ML-r²SCAN+rVV10 gives Li5PS (0001) [P63/mmc] (from the bulk band edges) an ionization potential of 3.2 eV.
ML-DFT (r2SCAN) gives Pd3(PO4)2 (11-1) [P-1] (from the bulk band edges) an ionization potential of 6.8 eV.
ML-hybrid DFT (HSE06) gives LiNH2 (010) [Fddd] (from the bulk band edges) an ionization potential of 5.5 eV.
ML-hybrid DFT (HSE06) gives the (101) surface of Co2GeO5 [Pnnm] (from the bulk band edges) an ionization potential of 7.8 eV.
ML-hybrid DFT (HSE06) predicts that Zn4Ga3B3O13 (100) [P-43n] (from the bulk band edges) has an ionization potential of 8.4 eV.
ML-hybrid DFT (HSE06) predicts that BiSiS3 (01-12) [R-3] (from the bulk band edges) has an ionization potential of 5.7 eV.
ML-DFT (r2SCAN) predicts that the (101) surface of Sr3Sn2O5F4 [I4/mmm] (from the bulk band edges) has an ionization potential of 5.3 eV.
ML-hybrid DFT (HSE06) gives the (106) surface of MgSiSb2 [I-42d] (from the bulk band edges) an ionization potential of 5.0 eV.
ML-hybrid DFT (HSE06) gives MgSnF6 (211) [Fm-3m] (from the bulk band edges) an ionization potential of 12.1 eV.
ML-DFT (r2SCAN) predicts that K7LiTi4B8O24 (01-12) [R-3m] (from the bulk band edges) has an ionization potential of 5.7 eV.
ML-hybrid DFT (HSE06) predicts that C16H13Br2ClN2O3 (001) [P21] (from the bulk band edges) has an ionization potential of 6.2 eV.
ML-hybrid DFT (HSE06) predicts that Pb2TeO6 (10-10) [P-31c] (from the bulk band edges) has an ionization potential of 6.1 eV.